- Mo (100)/1L-antimonene junction: ML-r²SCAN+rVV10 with HSE06 band edges (remark: this method failed a lab check) n-type Schottky barrier 1.09 eV